Learned estimates of DFT results for real and hypothetical materials (not calculations).

- NbSb7N8O8 (010) [Cc, no. 9], from the bulk band edges: ML-hybrid DFT (HSE06) E_vac − E_VBM 6.46 eV
- barium palladium antimonide BaPd3Sb2 [C2/m, no. 12], (20-1) surface: ML-DFT (r2SCAN) ΔE_OOH* (r2SCAN) 2.28 eV
- GdMnAlMo2O11 [P-4m2]: ML-r2SCAN+U predicted energy gap 2.11 eV
- Rh3Ni gate electrode on HfO2: ML-DFT (r2SCAN) (remark: a learned potential made the glass) work of adhesion W_ad for rigid separation 1.79 J/m²
- TaBaSbS6 [P312, no. 149]: ML-hybrid DFT (HSE06) high-frequency dielectric constant 6.61
- magnesium carbide Mg2C [P-3m1, no. 164]: ML-DFT (r2SCAN) predicted energy gap 0.00 eV
- K2Pd3Ge [R-3m], (0001) surface: ML-DFT-PBEsol surface energy γ 0.53 J/m²
- samarium iron boride SmFe4B [P6/mmm, no. 191]: ML-PBEsol+SOC electron-phonon resistivity at 300 K 37.5 micro-ohm cm